Estimates, from a fitted model

# ML-estimated forbidden gap [eV]; ML-estimated heat of formation [eV atom⁻¹]; ML-estimated ion-clamped dielectric constant
La2TeNi0.98Zn0.02O6: 2.8 -2.55 4.66
Bi5ClO7: 2.9 -1.26 5.2
hafnium manganese oxide (Hf0.98Mn0.02O2) (space group No. 164): 5.2 -3.87 4.45
Rb0.92K0.08YTe2O6 (space group No. 62): 3.7 -2.05 3.48
MgSiCu2O4: 2.9 -2.15 3.48
aluminum indium praseodymium oxide (Al2.35In1.65Pr2O9): 4.3 -3.14 3.61
barium titanium nitride (BaTiN2): 1.6 -1.48 7.0
Ce3NiGaTe7: 0.46 -1.22 10.5
In4ZnAs4Se (space group No. 160): 0.65 -0.39 10.8
Ca2.95Sr0.05La3B5O15 (space group No. 186): 6.6 -3.35 3.35
strontium barium vanadium oxide (Sr0.09Ba0.91VO2.93): 0.8 -2.95 7.0
tin phosphide (SnP2): 0.9 -0.13 14.3
ZnSiSb2: 1.2 -0.06 13.0
holmium dysprosium gallium oxide (Ho2.94Dy0.06GaO6): 5.3 -3.54 3.70
Cu1.84Ag0.16HgGeTe4: 0.48 -0.16 14.0
lithium titanium silver sulfide (LiTiAg3S4): 2.1 -0.78 5.4
Cs2Te0.2Se0.8: 3.1 -1.30 3.80
KInTe2O8: 3.1 -1.45 3.22
Eu6Sr4Te2O11: 2.0 -3.09 5.2
manganese lead bromide (Mn0.08Pb0.92Br2): 3.4 -0.97 5.4
Zn2Sr3Br2O4: 3.7 -2.51 3.61
Sr0.96Eu0.04S: 3.5 -2.46 4.22
palladium nitride (PdN): 0.49 0.27 18.0
Cu2CdGe0.84Sn0.16Se4: 1.2 -0.41 9.1